A fitted model's guesses for real and hypothetical materials (not first-principles results).

Calculations on hexagonal Na5 O13 Os2 V1 (space group P6_3cm) with ML-r²SCAN+U and HSE06 yield a largest effective transverse piezoelectric coefficient of a clamped film of 0.189 C/m2.